CaAl2Te4 (Fddd), interstitial H, in the growth that favours it most by ML-r2SCAN with HSE06 band edges (remark: further charges may be stable) => formation energy with the Fermi level at midgap 1.69 eV